# Properties predicted by machine learning (not first-principles results)

With ML-r2SCAN, we obtain for Y2Ti2Mn3Ag [Pnnm, orthorhombic] a states at Fermi level of 0.8 per eV per atom. With ML-r2SCAN, we obtain for TaRh [P4/mmm, tetragonal] a unscreened plasma energy of free electrons of 7.6 eV. Calculations on MoH27C28SO6 [P-1, triclinic] with ML-r2SCAN yield a r2SCAN gap without the coupling of 1.4 eV. With ML-r2SCAN, we obtain for Ca4PN4 [Pmc21, orthorhombic] a vibrational free energy (50 K) of 66 meV/atom. With ML-r2SCAN, we obtain for Zr10RhGa7 [P-31m, trigonal] an interband ε2 (0.5 eV) of 70. With ML-r2SCAN, we obtain for RbY(PO4)F [C2/m, monoclinic] a vibrational free energy (100 K) of 71 meV/atom. Calculations on HfSi2Ge6O18 [C2/c, monoclinic] with ML-r2SCAN yield a formation energy with spin-orbit coupling of -2.3 eV/atom. Calculations on Ca3Ho2Zr6S13 [I4/mmm, tetragonal] with ML-r2SCAN yield an interband ε2 (5 eV) of 5.5. With ML-r²SCAN with spin–orbit coupling, we obtain for PtP2Se6 [C2, monoclinic] a conduction spin splitting of 31 meV. With ML-r²SCAN+rVV10, we obtain for rubidium magnesium trichloride [P63/mmc, hexagonal] an electron mass (in the ab plane) of 0.4 m_e. Calculations on Ba2AgAlO4 [P4/mmm, tetragonal] with ML-r²SCAN shifted to the HSE06 gap yield a refractive index at 589 nm (along c) of 2.1. With ML-r2SCAN, we obtain for CuZn8 [I4/mmm, tetragonal] an elastic constant (C44) of 32 GPa. With ML-r2SCAN, we obtain for Ni2PdSn [P4/mmm] a width of hyperbolic range of 0.00 eV. With ML-r2SCAN, we obtain for Y6NbS5 [C2/m] an estimated band gap with spin-orbit coupling of 0.0 eV. Calculations on CuMgS2 [P3m1, trigonal] with ML-r2SCAN yield a density of 3.3 g/cm³. Calculations on Sc4RhCu2Zn [R-3m] with ML-r2SCAN yield a reflectance (633 nm) of 47 %.